These calculated values have been blurred a little, so none is exact

Within approximate r²SCAN, interstitial iron diffusion in SiC [F-43m, #216] (3C, neutral charge state, unpaired electrons: 2) is found to have an E<sub>mig</sub> for 3D diffusion of 2.34 eV.
Within approximate HSE06, a nearest-neighbor Al<sub>Zr</sub>–Sr<sub>Hf</sub> pair in ordered Hf<sub>0.5</sub>Zr<sub>0.5</sub>O<sub>2</sub> [Pc, #7] (ordered alloy) (remark: the host may rearrange around Al_Zr–Sr_Hf(0)) is found to have a complex binding energy (> 0 is attractive) for Al<sub>Zr</sub><sup>0</sup> + Sr<sub>Hf</sub><sup>0</sup> ⇌ (Al<sub>Zr</sub>-Sr<sub>Hf</sub>)<sup>0</sup> of 1.6 eV.
Hf on Al's site next to Hf on Al's site in α-Al2O3 [R-3c] was studied in approximate HSE06 (remark: some electrons of Hf_Al–Hf_Al(-3) may be the host's own), where its (2-/3-) CTL above the VBM equals 8.19 eV.
Within approximate r²SCAN, interstitial zirconium diffusion in Si<sub>3</sub>N<sub>4</sub> [P6<sub>3</sub>/m, #176] (β-phase, 2+ charge state, unpaired electrons: 2) is found to have a migration energy barrier along the [0 0 1] direction of 0.78 eV.